Estimates, from a fitted model

Columns: ML-estimated Debye temperature [K]; ML-estimated formation enthalpy [eV/atom]; ML-estimated modulus of compression [GPa]
SrPt4Sn12 = 177 -0.47 90
Rb2Ca2C3O9 = 366 -2.32 48.0
Ba3HBr7 = 151 -2.24 22.9
Ge0.07Pd0.93Te2 = 208 -0.30 65
La2Co2In = 212 -0.27 59
Mo5Si1.93P1.07 = 447 -0.43 248
ordered CrTe0.5S0.5 = 241 -0.56 69
HfGePd2 = 212 -0.81 156
As0.0057Sb0.0203Ge0.966Sn0.008 = 335 0.02 67
Sc0.1W1.9Pt3Si5 = 324 -0.48 216
cubic Mn3RhSi (P213) = 477 -0.34 132
Er2TaS4 = 276 -1.89 91
ScTlO3 = 395 -2.36 168
Sm3ZrSb5 = 239 -1.12 73
Sc3Rh2 = 282 -0.82 115
Li8SnSe6 = 275 -1.22 31.7
Cr0.94Re0.06 = 584 0.08 190
TbB2Ir2 = 266 -0.71 200
TmCr6Ge6 = 468 -0.25 125
NbTaNiVZr = 269 -0.20 160
LaNi2P1.69Ge0.31 = 408 -0.99 123
hexagonal Ca2Ge3Au (P6/mmm) = 280 -0.58 60
CaPd2In2 = 208 -0.68 82
V6Ga15FeSb2Pd2 = 314 -0.34 112